Output of a DFT surrogate for real and hypothetical materials (not simulated directly).

crystal	symmetry	functional	Re εr at 633 nm wavelength
TiNbZnFe	F-43m	ML-DFT (r2SCAN)	3
La2MnPd9	P4/mmm	ML-DFT (r2SCAN)	11
LaInPdZn2	Imm2	ML-DFT (r2SCAN)	-8
LaIrGe	Cmcm	ML-DFT (r2SCAN)	5
La5NiAu2	Pbam	ML-DFT (r2SCAN)	-9
Zr2Au2InGa3	Cm	ML-DFT (r2SCAN)	5
La4Ag4Ru3Pt	C2	ML-DFT (r2SCAN)	-1
Sc4CuNi2Pd8Au5	R-3m	ML-DFT (r2SCAN)	-2